Estimates for ideal, clean interfaces

Q: What does estimated r²SCAN+rVV10 give for R-3 CaSnF6(01-12) on R-3m CaCN2(11-20)?
A: The interface separation energy is 0.98 J m-2.

Q: What does estimated r²SCAN+rVV10 give for the tin(100)/MgB-terminated aluminium diboride-structured magnesium diboride (101̄4) interface (remark: this method has passed no lab check, and failed one on pairs that react)?
A: The work of interfacial separation per unit area is 1.52 J m-2.

Q: What does estimated r²SCAN+rVV10 give for the rhombohedral RbTmO₂(0001)/rhombohedral yttrium oxyfluoride (0001) interface?
A: The interface separation energy is 0.21 J m-2.

Task: estimate the estimated r²SCAN+rVV10 result for the hexagonal SrAgP(101̄0)/orthorhombic thallium iodide (111) interface.
Answer: interface separation energy 0.73 J m-2